Estimated by a model fitted to DFT

1. Pm-3m SmRh(110) on P3121 GaPO4(0001): ML-estimated r2SCAN+rVV10 (remark: this method failed a lab check: work of separation) ideal work of separation 2.82 J/m2
2. HfRu(110)/Ti5Se4(110) interface: ML-estimated r2SCAN+rVV10 ideal work of separation 2.04 J/m2
3. MoP(10-11)/V8N(110) interface: ML-estimated r2SCAN+rVV10 ideal work of separation 4.72 J/m2
4. P63mc Ru7B3(11-20) on F-43m ScPdSb(110): ML-estimated r2SCAN+rVV10 (remark: this method failed a lab check: work of separation) ideal work of separation 3.56 J/m2